Properties predicted by machine learning.

ML-r2SCAN+rVV10 gives MgS(100) with a Sr₃GeO(010) overlayer, lattice match 2 a minimum distance across the interface d_min of 1.94 Å.

ML-r2SCAN+rVV10 predicts that SnTe(111) with a cubic C(111) overlayer has a minimum distance across the interface d_min of 2.25 Å.